C16H15BrOS in P1 by ML-r2SCAN+rVV10 => estimated least direct gap 3.1 eV
CsTlMg2Cl8 in P-3 by ML-HSE06 => estimated least direct gap 3.3 eV
Na4Al3Cd4GaTe12 in C2/m by ML-HSE06 => estimated least direct gap 1.8 eV
Cs6YSb3 in P2_1/m by ML-r2SCAN+rVV10 => estimated least direct gap 1.2 eV
YCoTiO6 in Cc by ML-HSE06 => estimated least direct gap 2.3 eV
K2CaF4 in Pnma by ML-HSE06 => estimated least direct gap 8.6 eV
Ac2Sn3N6 in C2/m by ML-r2SCAN => estimated least direct gap 1.4 eV
C13H10CuN2O6 in P-1 by ML-r2SCAN+rVV10 => estimated least direct gap 1.8 eV
C4H5O3Cl3 in P-1 by ML-HSE06 => estimated least direct gap 6.0 eV
PtAlPaO6 in P4_2nm by ML-r2SCAN => estimated least direct gap 1.9 eV
RbIn2NpCl6 in Iba2 by ML-HSE06 => estimated least direct gap 3.4 eV
KNaCo10O16 in P-1 by ML-r2SCAN => estimated least direct gap 0.8 eV
Sr4Ta2O9 in P-3c1 by ML-HSE06 => estimated least direct gap 5.8 eV
C2H8SnNbO3 in P2_1 by ML-HSE06 => estimated least direct gap 2.9 eV
C10H13N5O4 in P2_1 by ML-r2SCAN+rVV10 => estimated least direct gap 3.2 eV
MgSrTc2O6 in I4/mmm by ML-HSE06 => estimated least direct gap 2.8 eV
ordered Mg0.75Cd0.25O in Cmmm by ML-r2SCAN => estimated least direct gap 3.3 eV
V14Mo14O76S in P1 by ML-HSE06 => estimated least direct gap 1.7 eV
KNaPuI6 in P2_1 by ML-r2SCAN+U+rVV10 => estimated least direct gap 0.6 eV
AgInMnTe3 in P2_1/m by ML-r2SCAN+rVV10 => estimated least direct gap 0.5 eV
ordered Zn0.75Mg0.25S in P-43m by ML-r2SCAN+rVV10 => estimated least direct gap 2.9 eV
Sr2CdP2 in Pnma by ML-HSE06 => estimated least direct gap 1.5 eV
SrCoSi2O6 in C2/c by ML-HSE06 => estimated least direct gap 4.8 eV
Y11AlF36 in P1 by ML-HSE06 => estimated least direct gap 9.3 eV